# Machine-learning estimates

Q: What does ML-r2SCAN give for Sc3Rh2Ga [P4/mmm]?
A: The bandwidth of hyperbolic dispersion is 0.000 eV.

Task: estimate the ML-r²SCAN+rVV10 result for Tl3GeTe3 [P-1].
Answer: estimated lowest direct bandgap including spin-orbit interaction 0.79 eV

Task: estimate the ML-r2SCAN result for KRb4Tl4HgF22 [P2_1].
Answer: C11 48 GPa

Q: What does ML-HSE06 give for K6Li3Ga3Sb4P2 [P-1]?
A: The estimated lowest direct bandgap including spin-orbit interaction is 1.41 eV.